Properties predicted by machine learning for possibly hypothetical materials (not calculations):

Crystal  Symmetry  Functional  Result
LaSiSbAu$_{3}$  #2  ML-DFT (r2SCAN)  root-mean-square Fermi velocity 5.6 ×10⁵ m/s
Ag2HgSiSe2S2  Fmm2  ML-r2SCAN shifted to the HSE06 gap  refractive index at 589 nm for light polarized along c 2.9